Values estimated by a neural network for real and hypothetical materials (not calculations).

Formula; Symmetry; Method; Valence band DOS mass [m_e]
Rb3SmSb2S8; P21, no. 4; ML-r2SCAN+rVV10; 3.70
Mg2Zn5Hg3Se10; I-42d, no. 122; ML-r2SCAN+rVV10; 1.57